Tm2Ge2O7 [C2/m] | ML-r²SCAN | Debye temperature θ_D from the average phonon frequency: 718 K
PtZn [P4/mmm] | ML-r²SCAN | Debye temperature θ_D from the average phonon frequency: 265 K
Ba2AgRuO6 [Fm-3m] | ML-r²SCAN | Debye temperature θ_D from the average phonon frequency: 480 K
Tl2Ti3O7 [P-1] | ML-r²SCAN | Debye temperature θ_D from the average phonon frequency: 635 K
AtSrZrSe4 [Imma] | ML-r²SCAN | Debye temperature θ_D from the average phonon frequency: 229 K
BiGaCr2S6 [P2_1/m] | ML-r²SCAN | Debye temperature θ_D from the average phonon frequency: 437 K
Rb3CaY3Te7 [R3m] | ML-r2SCAN+rVV10 | Debye temperature θ_D from the average phonon frequency: 193 K
MgZnS2 [P3m1] | ML-r²SCAN | Debye temperature θ_D from the average phonon frequency: 438 K
GePS3 [P2_1/c] | ML-r2SCAN+rVV10 | Debye temperature θ_D from the average phonon frequency: 478 K
Ba3Pb6Te2Se7 [P-31m] | ML-r²SCAN | Debye temperature θ_D from the average phonon frequency: 159 K
In2Si4Ag2SnTe14 [I-4] | ML-r2SCAN+rVV10 | Debye temperature θ_D from the average phonon frequency: 261 K
Ba2BAs2Br [R-3m] | ML-r²SCAN | Debye temperature θ_D from the average phonon frequency: 350 K